Estimates, from a fitted model

# ML-estimated characteristic Debye temperature [kelvin]; ML-estimated incompressibility [GPa]
B₂GeO₅, 620, 80
LaSe₁.₂Os₀.₈Al₉.₇₄, 380, 86
GdAuSi₂, 310, 110
MnRh₂Se₂, 250, 104
Dy0.32V0.68Co2Sn, 350, 156
LaAg2B2N, 320, 116
LuNiO, 320, 148
Ba₂Mn₀.₉₅Co₀.₀₅N₃, 280, 66
Fe₂.₄SiRu₀.₆, 470, 196
LaFePO₀.₈₅F₀.₁₅, 360, 100
GdIr₂B₂C, 350, 226
Mg₀.₂₅Cu₀.₇₅, 320, 101
Na₀.₆Co₀.₉₄Ni₀.₀₆O₂, 390, 91
TmOBi, 180, 71
KNd0.95Sm0.05Se2, 230, 36.9
Sb₂Ni₃S₂ (C2/m, monoclinic), 260, 84
Nd₃Mg₀.₃Be₀.₂SiS₇, 300, 68
NbPt2P2, 270, 208
WNi, 400, 271
AgAs₂S, 190, 36.5
ZrTiAl, 370, 105
LaAlPt, 210, 98
Cs₂ZnSi₃S₈, 220, 20.9
Zr₃Ni, 270, 105
ScCoH₆, 590, 70
Mn0.532Zr2.128Rh5B2 (P4/mbm), 370, 226
Ca2Ti2GeMoO10, 460, 117
LaSr0.35Ba0.65NiO4, 360, 122
CaH₄NIO₅, 270, 25.1
Ga2C3Br18, 110, 7.5
Sr2CuTe0.89W0.11O6, 390, 128
Sb₂Pb, 170, 38.9